Predictions of a model fitted to DFT for materials that may not exist (not simulated directly)

In$_{0.375}$Ga$_{0.625}$As$_{0.4375}$Sb$_{0.5625}$/In$_{0.375}$Ga$_{0.625}$As$_{0.3125}$Sb$_{0.6875}$ on InAs(001) by ML-HSE06+SOC (remark: this method failed a lab check) → valence band discontinuity ΔE$_{v}$ (positive if higher in In$_{0.375}$Ga$_{0.625}$As$_{0.4375}$Sb$_{0.5625}$) -0.1 eV
In$_{0.5}$Ga$_{0.5}$Sb/AlSb on GaSb(001) by ML-HSE06+SOC (remark: this method failed a lab check) → valence band discontinuity ΔE$_{v}$ (positive if higher in In$_{0.5}$Ga$_{0.5}$Sb) 0.6 eV
Cd$_{0.375}$Mg$_{0.625}$S$_{0.1875}$Te$_{0.8125}$/Hg$_{0.4375}$Zn$_{0.5625}$Te on CdTe(110) by ML-HSE06+SOC (remark: this method failed a lab check) → valence band discontinuity ΔE$_{v}$ (positive if higher in Cd$_{0.375}$Mg$_{0.625}$S$_{0.1875}$Te$_{0.8125}$) -0.7 eV
In$_{0.625}$Ga$_{0.375}$As$_{0.5}$P$_{0.5}$/GaAs on InP(001) by ML-HSE06+SOC (remark: this method failed a lab check) → valence band discontinuity ΔE$_{v}$ (positive if higher in In$_{0.625}$Ga$_{0.375}$As$_{0.5}$P$_{0.5}$) -0.3 eV